Machine-learning estimates, not calculations

Crystal & Case & Theory & Pair binding energy (B_C(+1) + Mg_Si(+1) → B_C–Mg_Si(+2)) [eV] \\
\hline
4H-SiC & Mg occupying one Si site immediately neighbouring B at a site normally held by C & surrogate HSE06 & 1.53 \\